## Fddd TiGe2(010) on Pbcm PbO(100)
ML-r²SCAN+rVV10 with HSE06 band edges results
remark: this method failed a lab check
p-type Schottky barrier height: 1.56 eV

## tetragonal TiTaC$_2$ in #123
ML-r2SCAN results
resistivity–mean free path product (ρλ): 9.3 ×10⁻¹⁶ Ω m²

## hexagonal Cs$_3$YTe$_2$O$_9$ in #194
ML-r2SCAN results
c-axis hole effective mass: 5.5 mₑ

## tetragonal Sc$_5$NiIr$_4$ in #123
ML-r2SCAN results
single-crystal elastic constant C44: 81.7 GPa

## monoclinic V$_3$O$_5$Cl in #7
ML-r²SCAN+U results
relative change in magnetic moment per unit volumetric strain, (dM/M)/(dV/V): 0.22

## orthorhombic ZrSb in #29
ML-r²SCAN+rVV10 results
reflectance at a wavelength of 550 nm: 46.0 %

## monoclinic Y$_6$SbAs$_3$Se$_2$ in #12
ML-r2SCAN results
E$_{coh}$: 5.28 eV atom⁻¹

## cubic BaPdAl in #198
ML-r2SCAN results
remark: probably metallic, and in good metals electrons carry most of the heat
κ$_{min}$: 0.372 W/mK

## monoclinic Sr$_6$MgPtAu$_4$ in #14
ML-r2SCAN results
bandgap calculated with spin–orbit coupling (SOC): 0.00 eV

## triclinic AuSbSe$_4$ in #1
ML-r²SCAN+rVV10 results
atomic volume: 27.6 Å^3/atom

## rhombohedral Ba$_4$Ir$_3$SbO$_{12}$ in #166, at 300 kelvin
ML-r2SCAN results
coherences' conductivity κ$_C$ as a percentage of total lattice thermal conductivity: 10.0

## YZrP in P4/nmm
ML-r2SCAN results
daylight transmittance of a 10 nm film: 34.6 %